InGaAs (68.75% In)–aluminum antimonide heterointerface, coherently strained to (001)-oriented ZnTe by ML-HSE06 with spin–orbit coupling (remark: this method failed a lab check) => valence band discontinuity ΔE$_v$ (positive if higher in In$_{0.6875}$Ga$_{0.3125}$As) -0.19 eV
In$_{0.1875}$Al$_{0.8125}$As$_{0.125}$P$_{0.875}$–Al$_{0.0625}$Ga$_{0.9375}$As$_{0.625}$P$_{0.375}$ heterointerface, coherently strained to (001)-oriented GaAs by ML-HSE06 with spin–orbit coupling (remark: this method failed a lab check) => valence band discontinuity ΔE$_v$ (positive if higher in In$_{0.1875}$Al$_{0.8125}$As$_{0.125}$P$_{0.875}$) -0.65 eV